Estimated by a model fitted to DFT

Compound	Method	Remark	Result
Fm-3m SrO(100) on Fm-3m NaI(100)	estimated r²SCAN+rVV10	-	ideal work of separation (W_sep) 0.34 J/m^2
I41/amd Mo2N(100) on I-42d CuPN2(100)	estimated r²SCAN+rVV10	this method failed a lab check: work of separation	ideal work of separation (W_sep) 3.09 J/m^2
Pnma ZrGe(110) on P-3m1 SrZn2P2(10-11)	estimated r²SCAN+rVV10	this method failed a lab check: work of separation	ideal work of separation (W_sep) 0.95 J/m^2
tetragonal Rb2HgO2(101) deposited on orthorhombic zinc monoantimonide (001)	estimated r²SCAN+rVV10	-	ideal work of separation (W_sep) 0.26 J/m^2
bcc lithium(110) deposited on rhombohedral KPrS2(10-14)	estimated r²SCAN+rVV10	this method failed a lab check: work of separation	ideal work of separation (W_sep) 0.67 J/m^2
P63/mmc V2AlC(0001) on R-3 MnTiO3(01-12)	estimated r²SCAN+rVV10	this method failed a lab check: work of separation	ideal work of separation (W_sep) 2.87 J/m^2
Im-3m Na(110) on R3m NiS(11-20)	estimated r²SCAN+rVV10	-	ideal work of separation (W_sep) 1.88 J/m^2
trigonal Ni2In3(01-11) deposited on tin selenide (010) (Cmcm)	estimated r²SCAN+rVV10	this method failed a lab check: work of separation	ideal work of separation (W_sep) 0.9 J/m^2
cubic niobium-tin(100) deposited on perovskite Ti3AlC(100)	estimated r²SCAN+rVV10	-	ideal work of separation (W_sep) 3.26 J/m^2
Pm-3m LaSn3(100) on P63/mmc TiSe(10-10)	estimated r²SCAN+rVV10	-	ideal work of separation (W_sep) 1.07 J/m^2
tetragonal Hf3Te2(001) deposited on cubic V3Sb(100)	estimated r²SCAN+rVV10	-	ideal work of separation (W_sep) 1.26 J/m^2
monoclinic Ir4Si5(001) deposited on bcc lithium(100)	estimated r²SCAN+rVV10	-	ideal work of separation (W_sep) 2.39 J/m^2
Pnma PbBr2(001) on F-43m GaN(110)	estimated r²SCAN+rVV10	-	ideal work of separation (W_sep) 0.52 J/m^2
monoclinic bismuth diselenide (100) deposited on tetragonal magnesium fluoride (110)	estimated r²SCAN+rVV10	-	ideal work of separation (W_sep) 0.38 J/m^2
cubic nickel monoaluminide (110) deposited on hexagonal dihafnium sulfide (10-10)	estimated r²SCAN+rVV10	-	ideal work of separation (W_sep) 2.48 J/m^2
Pnnm CuSe2(010) on P63/mcm Mn5Ge3(10-10)	estimated r²SCAN+rVV10	-	ideal work of separation (W_sep) 1.74 J/m^2
zinc(0001) coating on titanium dioxide (001) (anatase structure)	estimated r²SCAN+rVV10	this method failed a lab check: a work of adhesion's change between two substrates	separation work 0.59 J/m^2
orthorhombic Pd3B(110) deposited on body-centered tetragonal indium(001)	estimated r²SCAN+rVV10	-	ideal work of separation (W_sep) 2.71 J/m^2
tetragonal Nb5Se4(100) deposited on tetragonal copper indium diselenide (110)	estimated r²SCAN+rVV10	this method failed a lab check: work of separation	ideal work of separation (W_sep) 0.38 J/m^2
hexagonal hafnium(10-10) deposited on monoclinic zinc metasilicate (100)	estimated r²SCAN+rVV10	this method failed a lab check: work of separation	ideal work of separation (W_sep) 3.24 J/m^2
cubic yttrium nitride (100) deposited on cubic silicon(100)	estimated r²SCAN+rVV10	-	ideal work of separation (W_sep) 1.35 J/m^2
cubic thorium mononitride (110) deposited on rhombohedral germanium telluride (11-20)	estimated r²SCAN+rVV10	this method failed a lab check: work of separation	ideal work of separation (W_sep) 1.52 J/m^2
monoclinic hafnium tritelluride (001) deposited on trigonal CuScS2(11-20)	estimated r²SCAN+rVV10	this method failed a lab check: work of separation	ideal work of separation (W_sep) 0.4 J/m^2
R-3m NaLuS2(10-14) on Cmc21 ZrGeTe4(010)	estimated r²SCAN+rVV10	-	ideal work of separation (W_sep) 0.29 J/m^2